Machine-learning estimates, not calculations

Q: What does ML-estimated r2SCAN+rVV10 give for Ti (0001)/TbZn (100)?
A: The work of separation is 3.43 J/m².

Q: What does ML-estimated r2SCAN+rVV10 give for CrN (100)/SrHCl (001)?
A: The work of separation is 0.53 J/m².

Task: estimate the ML-estimated r2SCAN+rVV10 result for SiS2 (010)/YScO3 (001).
Answer: work of separation 0.4 J/m²

Task: estimate the ML-estimated r2SCAN+rVV10 result for BaNbO3 (111)/Nb2O5 (100) (remark: this method failed a lab check: work of separation).
Answer: work of separation 3.19 J/m²